Properties predicted by machine learning

| crystal | space group | method | electronic DOS g(E_F) [per eV per atom] |
|---|---|---|---|
| Y8BiPt4Se3 | R-3m | ML-r²SCAN+rVV10 | 0.61 |
| tetragonal Zr₄SeS | P4mm, tetragonal | ML-DFT (r2SCAN) | 0.481 |